Surrogate-model predictions.

1L-HfS₂ on a Pb (111) electrode; ML-r2SCAN+rVV10 with HSE06 band edges (remark: this method failed a lab check); Schottky barrier to the conduction band 0.3 eV
Ta₄Nb₂C₃P₃ [C2/c]; ML-r²SCAN; predicted energy band gap 0.0 eV
Ba₂HgRhV₂F₁₄ [R3]; ML-r2SCAN+U; shear modulus G 22 GPa
BaMoO4 [I41/a]; ML-r2SCAN+rVV10, without spin-orbit coupling, over all directions; m_e* 3 m_e
InSnSbS [R3m]; ML-r2SCAN+rVV10; ΔH_f -0.3 eV atom⁻¹
ZrGe₂ (010)/AlInP₂ (100) [zincblende (110)] stack; ML-r2SCAN+rVV10 with HSE06 band edges (remark: this method failed a lab check); Schottky barrier to the conduction band 1.1 eV
Pt (001) on a ruthenium diboride-structured RuB₂ (110) substrate; ML-r2SCAN+rVV10 (remark: this method failed a lab check); reversible work per unit area to separate the interface into two free surfaces 4.5 J/m^2
BiS₂(BO₃)₃ [P321]; ML-r2SCAN+U; bulk modulus B 39 GPa
ZrNbO₃As [P2₁/c]; ML-HSE06; ΔH_f -2.5 eV atom⁻¹
HfTeS [Pnma]; ML-r2SCAN+rVV10; α_V/3 at 300 K 12 ppm/K
KRb5Cl6 [C2/m]; ML-r2SCAN+rVV10; m_e* 0.4 m_e
Cu₂Ru [Cmcm]; ML-HSE06; predicted energy band gap 0.0 eV